Machine-learning estimates, not calculations

## baddeleyite-type hafnium oxide, oxygen–iron complex (O_i–Fe_i)
ML-DFT-HSE06 results
remark: shallow levels aren't counted
trap level E_t − E_v (+2/+3): 1.35 eV

## monoclinic gallium oxide, lithium–iron complex (Li_i–Fe_i)
surrogate DFT-HSE06 results
remark: shallow levels aren't counted
trap level E_t − E_v (+1/+2): 3.29 eV